# ML estimates for known or invented materials (not simulated directly)

ML-r²SCAN+rVV10 run on amorphous As0.18Sb0.18Se0.64 (remark: a learned potential made the glass) finished: density ρ = 4.80 g cm⁻³
ML-r²SCAN+rVV10 with HSE06 band edges run on Pnma BaH2(011) on Pnma Ba3GeO(010) finished: VBO (BaH2 − Ba3GeO) = -2.73 eV
ML-r²SCAN and r²SCAN+rVV10 run on Ge2SiS4 (P21/c) finished: static εr = 12.7
ML-HSE06 + SOC run on GaAs1−xSbx (x = 0.625)/Al0.125Ga0.875As0.8125Sb0.1875 heterojunction, (001) orientation, at the in-plane lattice constant of GaSb (remark: this method failed a lab check) finished: CBO (Al0.125Ga0.875As0.8125Sb0.1875 − GaAs0.375Sb0.625) = -0.15 eV
ML-r2SCAN run on Ru2GeP (P21/c) finished: shear modulus G = 104 GPa
ML-r²SCAN+rVV10 run on KSc3O5 (#62) finished: formation energy from the elements = -3.51 eV/atom
ML-r²SCAN+rVV10 run on amorphous Mg0.6La0.4O1.2 (remark: a learned potential made the glass) finished: E-modulus = 96 GPa
ML-r²SCAN+rVV10 run on amorphous Ta0.46Si0.13S0.41 (remark: a learned potential made the glass) finished: E-modulus = 106 GPa
ML-r²SCAN+rVV10 with HSE06 band edges run on tetragonal InGaP2(100) [zincblende (110)]/foordite SnNb2O6(100) interface finished: VBO (InGaP2 − SnNb2O6) = 0.70 eV
ML-r2SCAN run on amorphous Si0.64W0.25B0.11O2.195 (remark: a learned potential made the glass) finished: static dielectric constant = 5.04
ML-r2SCAN run on amorphous Hf90Al10 oxynitride with 12% N (remark: a learned potential made the glass) finished: static dielectric constant = 19.7
ML-r2SCAN run on CaSrAg3(001) slab (#63) finished: specific surface energy = 0.69 J/m^2